Crystal  Space group  System  Method  Remark  Result
ZrB2 on AlGaAs2(110)  -  -  ML-r2SCAN with HSE06 band edges  this method failed a lab check  Schottky barrier Φn 0.7 eV
Cs4Pa4Ti3GeSe12  Pm, No. 6  -  ML-r2SCAN+rVV10  -  plasma frequency ωp 0.7 eV
crystalline niobium carbide/hafnium oxide gate stack  -  -  ML-r²SCAN  a learned potential made the glass  unrelaxed interfacial separation energy per unit area 1.6 J/m^2
Al-In-Pd compound Al2InPd9  F-43m, No. 216  palladium–indium anti-site defect pair, charge: 0  ML-r²SCAN  -  energy cost of swapping two nearby atoms 0.7 eV
potassium copper oxide K3Cu2O5  Cmmm, No. 65  (201) facet  ML-r2SCAN+U  -  surface formation energy 0.3 J/m^2
lithium tantalum silicide LiTa11Si24  C2, No. 5  -  ML-r²SCAN  -  bulk resistivity at room temperature 46 μΩ cm
amorphous SiO2/HfO2 with a mixed-oxide dipole layer (75% Pm, 25% La)  -  -  ML-r²SCAN  a learned potential made the glass; this method failed a lab check; the HfO2 is largely crystalline  Vth change -0.58 V
C10H6ClNO  P21/c, No. 14  -  ML-r²SCAN  -  mean κ_lat at room temperature with no phonon–isotope scattering (r2SCAN phonon BTE) 1.7 W/(m K)
Mn-Rh-Al compound MnRh2Al4  C2/m, No. 12  -  ML-r2SCAN+rVV10  -  predicted bandgap 0.0 eV
FeCo2Al on 3C-SiC(001)  -  -  ML-r2SCAN with HSE06 band edges  this method failed a lab check  Schottky barrier Φn 0.5 eV
single-layer zirconium nitride chloride in contact with platinum(110)  -  -  ML-r2SCAN+rVV10 with HSE06 band edges  this method failed a lab check  Schottky barrier Φn 0.2 eV
Cccm SrGa2Te4(010) on top of Pm-3m barium stannate (100)  -  -  ML-r2SCAN+rVV10  this method failed a lab check  W_sep 0.9 J/m^2
Mg4TeS3  R-3m  (01-15) surface  ML-r2SCAN+rVV10  -  surface formation energy 0.6 J/m^2
amorphous Si58Co23K19 oxide  -  -  ML-r2SCAN+rVV10  a learned potential made the glass  ΔEf -2.7 eV per atom
scandium tin sulfide ScSnS3  C2/m, No. 12  -  ML-r2SCAN+rVV10  -  mean κ_lat at room temperature with no phonon–isotope scattering (r2SCAN phonon BTE) 2.5 W/(m K)
Ti0.71La0.21W0.08 amorphous alloy  -  -  ML-r²SCAN  a learned potential made the glass  ΔEf 0.2 eV per atom